These calculated values have been blurred a little, so none is exact.

Approximate DFT-r2SCAN pair binding energy (Cd_Ga^{-1} + Si_Ga^{+1} → (Cd_Ga–Si_Ga)^{0}, isolated defects minus complex) for the cadmium-silicon pair (Cd_Ga–Si_Ga) in zinc-blende GaP: about -0.11 eV.
Approximate DFT-HSE06 predicts the charge-state transition level (+1/0) referenced to the VBM for Li on Al's site next to Zn on Al's site in wurtzite AlN (P63mc) to be -0.3 eV.
Note on Si on Al's site next to a vacancy of Al in rhombohedral LaAlO3 (R-3c) (remark: the host may rearrange around Si_Al–v_Al(+2); the host may rearrange around Si_Al–v_Al(+1)): charge-state transition level (+2/+1) under the CBM with approximate DFT-HSE06 is about 4.57 eV.
When V_Si-mediated S_Si diffusion in 3C-SiC (F-43m, charge state 0, unpaired electrons: 2) is treated with approximate DFT-HSE06, the Em (3D) is about 4.67 eV.
The pair binding energy (Cd_Ga^{-1} + V_N^{+1} → (Cd_Ga–V_N)^{0}, isolated defects minus complex) that approximate DFT-HSE06 assigns to the cadmium-vacancy pair (Cd_Ga–V_N) in hexagonal GaN is 1.6 eV.
The approximate DFT-HSE06 value of the pair binding energy (neutral pair from neutral constituents, isolated defects minus complex) for the silver-nitrogen pair (Ag_Zn–N_O) in wurtzite ZnO (P6_3mc) is 1.0 eV.
Property: unrelaxed work of adhesion; system: monolayer WSe2 on Mo(110); approximate r2SCAN+rVV10 value: about 1.02 J m⁻².
Approximate DFT-r2SCAN lowest energy found at a separation of 4.02 Å relative to the nearest-neighbor pair (charge state -2) for the lanthanum-nitrogen pair (La_Hf–N_O) in ordered Hf0.5Zr0.5O2 (Pc, long-range-ordered alloy): -0.30 eV.
Entry for the titanium disulfide–1L MoSi2N4 interface (remark: this method failed a lab check: a barrier's change between two contacts, against spectra): approximate r2SCAN+rVV10 with HSE06 band edges p-type barrier height = 0.38 eV.
At the approximate DFT-r2SCAN level, the segregation energy at the most favourable site for rhodium containing dissolved potassium at 900 kelvin is -1.76 eV.
The value we adopt for the approximate r2SCAN+rVV10 with HSE06 band edges valence-band edge of the bottom layer above that of the top layer of the bismuth oxybromide/MgAl2Se4 vdW heterojunction (remark: this method failed a lab check: barrier for holes) is 2.64 eV.
We report the approximate DFT-r2SCAN E(impurity in Ge) − E(impurity in Si) for Ge on (001) Si with P substitution for either Ge or Si at the interface (1.69×10¹⁴ atoms/cm²) as about 0.28 eV.
